Task: estimate the ML-r2SCAN and r2SCAN+rVV10 result for Ba$_{2}$LuInO$_{5}$ in Cmc2$_{1}$.
Answer: ion-clamped dielectric constant 4.04